Within ML-r2SCAN+rVV10, the AgAlBr4(101) surface in P-42c, no. 112 is found to have an ionisation energy of 6.92 eV. Within ML-DFT-r2SCAN, BLi3O8P2 in P-1, no. 2 is found to have an ε_elec from r2SCAN of 2.46. Within ML-DFT-r2SCAN, amorphous Zr63Si14B23 (at.%) (remark: a learned potential made the glass; the modulus is about 15% above a fully relaxed glass's) is found to have a modulus of elasticity of 124 GPa. Within ML-r2SCAN+rVV10, amorphous (SiO2)0.758(La2O3)0.149(B2O3)0.093 (remark: a learned potential made the glass) is found to have a ΔE_f of -3.12 eV/atom. IrGa deposited on InGaAs2(001) was studied in ML-DFT-r2SCAN, where its interfacial energy per unit area (γ_int) equals 0.78 J m⁻². Within ML-DFT-r2SCAN, amorphous Ge91Ti9 oxide (remark: a learned potential made the glass) is found to have a formation energy E_f of -2.17 eV/atom. the interface of β-Al1.5In0.25Ga0.25O3 with β-(Al0.375Ga0.625)2O3, coherently strained to (−201)-oriented β-Al0.25Ga1.75O3 was studied in an ML model of a dielectric-dependent hybrid + SOC (remark: this method failed a lab check), where its band offset VBM(β-Al1.5In0.25Ga0.25O3) − VBM(β-Al0.75Ga1.25O3) equals -0.04 eV. La3P8Ti3YZr in Pmmn, no. 59 was studied in ML-r2SCAN, quasi-harmonic to first order, where its r²SCAN orientation-averaged coefficient of linear thermal expansion at room temperature equals 9.4 ×10⁻⁶ K⁻¹. amorphous Si14Te76Se10 (at.%) was studied in ML-r2SCAN+rVV10 (remark: a learned potential made the glass), where its modulus of elasticity equals 17.2 GPa. Within ML-HSE06 + SOC, Al0.9375Ga0.0625As/Zn0.375Cd0.25Mg0.375Se0.9375Te0.0625 on InP(001) (remark: this method failed a lab check) is found to have a band offset VBM(Al0.9375Ga0.0625As) − VBM(Zn0.375Cd0.25Mg0.375Se0.9375Te0.0625) of 0.75 eV. Within ML-DFT-r2SCAN, Gd3Si5 on AlGaN2(10-10) is found to have an interfacial energy per unit area (γ_int) of 0.59 J m⁻². Within ML-r2SCAN+rVV10, the Cs4O17Pu3Si4(1-10) surface in P1, no. 1 is found to have an ionisation energy of 4.46 eV. Within ML-DFT-r2SCAN, the CrSnSr(201) surface in Pnma, no. 62 is found to have a vacuum work function of 3.15 eV. P-3m1 SrMg2Sb2(0001) on Pm-3m CsPbCl3(110) was studied in ML-r2SCAN+rVV10 with HSE06 band edges, where its band offset VBM(SrMg2Sb2) − VBM(CsPbCl3) equals 1.21 eV. CEuN2 in Pnma, no. 62 was studied in ML-DFT-HSE06, where its predicted E_gap equals 2.34 eV. Within ML-DFT-r2SCAN, PbY2Zn2 in Cmmm, no. 65 is found to have a B_0 of 67 GPa. amorphous Si0.74Ca0.26O1.02N0.48 was studied in ML-r2SCAN+rVV10 (remark: a learned potential made the glass), where its ΔE_f equals -2.44 eV/atom. Within an ML model of a dielectric-dependent hybrid + SOC, KTaO3/PbTi0.25Ge0.75O3 on NdScO3(001) (remark: this method failed a lab check) is found to have a band offset CBM(PbTi0.25Ge0.75O3) − CBM(KTaO3) of -0.28 eV. amorphous Si0.81Hf0.19O1.63N0.24 was studied in ML-DFT-r2SCAN (remark: a learned potential made the glass), where its static relative permittivity ε_r equals 6.07. In0.0625Al0.9375As0.9375P0.0625/Ge0.875Sn0.125 on ZnS0.5Se0.5(001) was studied in ML-HSE06 + SOC (remark: this method failed a lab check), where its band offset VBM(In0.0625Al0.9375As0.9375P0.0625) − VBM(Ge0.875Sn0.125) equals -1.49 eV. amorphous Zr0.77P0.23O1.54N0.38 was studied in ML-r2SCAN with HSE06's shift (remark: a learned potential made the glass; this method failed a lab check), where its predicted optical gap E_opt from Tauc extrapolation equals 3.92 eV. Within an ML model of a dielectric-dependent hybrid + SOC, Ba0.5Sr0.5Sn0.5Ti0.5O3/BaSn0.25Ti0.75O3 on YLuO3(001) (remark: this method failed a lab check) is found to have a band offset CBM(BaSn0.25Ti0.75O3) − CBM(Ba0.5Sr0.5Sn0.5Ti0.5O3) of -1.22 eV. Within ML-r2SCAN+U and HSE06, wolframite NiO4W is found to have a static relative permittivity of 14.2. the interface of lanthanum scandate with Ba0.5Pb0.5HfO3, coherently strained to (001)-oriented LSAT was studied in an ML model of a dielectric-dependent hybrid + SOC (remark: this method failed a lab check), where its band offset CBM(Ba0.5Pb0.5HfO3) − CBM(LaScO3) equals -1.92 eV. Within ML-r2SCAN+rVV10, tetragonal Pt3Ge(112) on zinc-blende aluminum antimonide (100) (remark: this method failed a lab check) is found to have a work of interfacial separation of 2.91 J m⁻². Within ML-HSE06 + SOC, In0.625Al0.375As/In0.375Ga0.625As0.75Sb0.25 on In0.625Al0.375As(001) (remark: this method failed a lab check) is found to have a band offset CBM(In0.375Ga0.625As0.75Sb0.25) − CBM(In0.625Al0.375As) of -0.25 eV. TeO2/Ga2O3-doped HfO2 glass (7.1 mol% TeO2 and 1.5 mol% Ga2O3) was studied in ML-r2SCAN+rVV10 (remark: a learned potential made the glass), where its ΔE_f equals -3.51 eV/atom. Ba4Ga3Se6S2 in Pmmn was studied in ML-r2SCAN+rVV10, where its ΔE_f equals -1.67 eV/atom. Within ML-r2SCAN+U+rVV10, CaI4Mn in C2/m, no. 12 is found to have an electron effective mass of 0.98 mₑ. a bcc cesium(100) contact to hexagonal aluminum nitride (10-10) was studied in ML-r2SCAN+rVV10 with HSE06 band edges (remark: this method failed a lab check), where its n-type barrier height equals 2.01 eV. amorphous Co59Hf7Y4P30 (at.%) was studied in ML-DFT-r2SCAN (remark: a learned potential made the glass), where its material density equals 8.14 g cm⁻³. amorphous (La2O3)0.8(Ta2O5)0.105(SiO2)0.095 was studied in ML-r2SCAN+rVV10 (remark: a learned potential made the glass), where its material density equals 6.40 g cm⁻³.